Estimated by a model fitted to DFT

tetragonal Ta5Si3(110)/rhombohedral PtTe(0001) interface by ML-r²SCAN+rVV10 => work of separation 2.21 J/m²
tetragonal Y2BiO2(001)/rock-salt KH(100) interface by ML-r²SCAN+rVV10 (remark: this method failed a lab check: work of separation) => work of separation 0.8 J/m²
bcc K(100)/tetragonal Fe2B(211) interface by ML-r²SCAN+rVV10 => work of separation 1.14 J/m²
delafossite PtCoO2(0001)/orthorhombic RuGa2(010) interface by ML-r²SCAN+rVV10 (remark: this method failed a lab check: work of separation) => work of separation 5.02 J/m²